Estimates only: a machine-learned model predicted what each named method would give, and no value below is a calculation or measurement. Some random noise has been added.

Property: best-site segregation energy; system: interstitial N in the interfacial region of Cr₃Ga/Si(100) (remark: an idealized interface); estimated DFT (r2SCAN) value: -1.2 eV.
The estimated hybrid DFT (HSE06) result for the pair binding energy (positive means attraction) for neutral pair from neutral constituents of the vacancy–Zr complex (V_P–Zr_i) in ZB indium(III) phosphide is 1.6 eV.
[estimated hybrid DFT (HSE06)] The binding energy of the complex (neutral pair from neutral constituents, positive means attraction) for Sc on the Si site paired with interstitial Al in alpha-quartz silica is 8.06 eV.
Within estimated r2SCAN+rVV10, the work of separation after relaxation for Cu(111) bonded to Si-terminated La₂SiO₅(010) with S at an areal density of 7.3 nm^-2 in between (remark: this method failed a lab check: a work of adhesion's change between two substrates) comes to about 0.5 J/m2.
Estimated DFT (r2SCAN) predicts the relaxed film-substrate work of separation for Ru(0001) in contact with Nb₂O₅(111) across an interface containing an amount of B equivalent to 3/4 ML (remark: not checked against measurements) to be 1.0 J/m2.
With the estimated hybrid DFT (HSE06) functional, the total complex binding energy (summed formation energies of the neutral constituents minus that of the neutral cluster) for a vacant site bordered by one Mg and two B in substitutional positions in diamond cubic Si (Fd-3m) works out to 3.26 eV.
Next is Si on Hf's site next to Te on O's site in monoclinic HfO2 (P21/c), where estimated hybrid DFT (HSE06) puts the association energy (neutral defects, energy cost of separating the pair) at 2.6 eV.
For reference, the estimated r2SCAN+rVV10 separation energy per unit area (after relaxation, impurity kept on the side that minimizes the energy) for AlPO₄(101̄2) coated with Pb(111), with O at 11.1 atoms per nm² at the boundary (remark: this method failed a lab check: a work of adhesion's change between two substrates) is about 0.1 J/m2.
The estimated hybrid DFT (HSE06) value of the pair binding strength (energy by which the neutral pair lies below its separate neutral constituents) for one Mn atom adsorbed on the sheet and the Hf adatom in adjacent positions in the WS₂ monolayer lattice is about 3.32 eV.
The estimated hybrid DFT (HSE06) value of the interstitial trapping energy (energy before capture minus energy after, neutral charge states throughout) for a single C interstitial held at the dopant-decorated vacancy CV in silicon-I is 4.8 eV.
